Surrogate-model predictions

Task: estimate the surrogate r2SCAN+rVV10 result for P4/mbm Hf3Ge2(110) on P42/mnm MoO2(101).
Answer: work of separation per unit area 3.68 J/m2

Q: What does surrogate r2SCAN+rVV10 give for the TiAl-ended Ti₃AlN(111)–NiAl(110) interface (remark: this method has passed no lab check, and failed one on pairs that react)?
A: The interface separation energy is 3.74 J/m2.

Q: What does surrogate r2SCAN+rVV10 give for a cubic HoTl(100)/hexagonal Ti₂AlN(0001) stack?
A: The work of separation per unit area is 3.3 J/m2.

Q: What does surrogate r2SCAN+rVV10 give for a cubic VN(100)/tetragonal BaWO₄(001) stack (remark: this method failed a lab check: work of separation)?
A: The work of separation per unit area is 0.66 J/m2.

Task: estimate the surrogate r2SCAN+rVV10 result for a rhombohedral KBiS₂(101̄4)/monoclinic As₂Se₃(010) stack.
Answer: work of separation per unit area 0.35 J/m2

Q: What does surrogate r2SCAN+rVV10 give for a cubic HfRu(100)/orthorhombic Co₂Si(001) stack?
A: The work of separation per unit area is 4.73 J/m2.

Q: What does surrogate r2SCAN+rVV10 give for an orthorhombic TaB(111)/tetragonal MgTa₂O₆(100) stack (remark: this method failed a lab check: work of separation)?
A: The work of separation per unit area is 1.56 J/m2.

Q: What does surrogate r2SCAN+rVV10 give for an orthorhombic ZrGe₂(010)/rhombohedral LaAlO₃(0001) stack (remark: this method failed a lab check: work of separation)?
A: The work of separation per unit area is 1.07 J/m2.

Task: estimate the surrogate r2SCAN+rVV10 result for an orthorhombic Nb₂B₃(010)/orthorhombic Ga(001) stack.
Answer: work of separation per unit area 3.43 J/m2

Q: What does surrogate r2SCAN+rVV10 give for a cubic VN(100)/cubic Na₂Te(110) stack (remark: this method failed a lab check: work of separation)?
A: The work of separation per unit area is 0.45 J/m2.

Task: estimate the surrogate r2SCAN+rVV10 result for Fm-3m Ir(110) on Ia-3 AgSbF6(110) (remark: this method failed a lab check: work of separation).
Answer: work of separation per unit area 1.42 J/m2

Q: What does surrogate r2SCAN+rVV10 give for a monoclinic TaSe₃(001)/orthorhombic Sr₂SnS₄(010) stack (remark: this method failed a lab check: work of separation)?
A: The work of separation per unit area is 0.43 J/m2.